# Output of a DFT surrogate for known or invented materials

Compound  Symmetry  Functional  Result
Al2SrO4  #4  ML-DFT (r2SCAN)  electron polaron mass 0.77 m_e
ordered W0.75Mo0.25Se0.5S1.5  #187  ML-DFT (r2SCAN)  r2SCAN gap without the coupling 0.80 eV